Compound & Functional & Remark & E-modulus [GPa] \\
\hline
glassy Si$_{0.86}$Sr$_{0.08}$B$_{0.06}$O$_{1.31}$N$_{0.39}$ & ML-r2SCAN+rVV10 & a learned potential made the glass & 89 \\
amorphous C58Al31Ti8Ta3 oxide & ML-r2SCAN+rVV10 & a learned potential made the glass & 60 \\